Estimated by a model fitted to DFT

Ni(001) on PdSi(111) (MnP structure)
functional: estimated r²SCAN+rVV10
remark: this method has passed no lab check, and failed one on pairs that react
work of separation: 4.2 J/m²

Bi2Ru2O7(100)/β-W(110)
functional: estimated r²SCAN+rVV10
work of separation: 4.3 J/m²

PaAs(100)/cubic CdS(110)
functional: estimated r²SCAN+rVV10
remark: this method failed a lab check: work of separation
work of separation: 1.2 J/m²

Be(0001) on ZrO2(101) (tetragonal zirconia structure)
functional: estimated r²SCAN+rVV10
remark: this method failed a lab check: a work of adhesion's change between two substrates
work of separation: 1.4 J/m²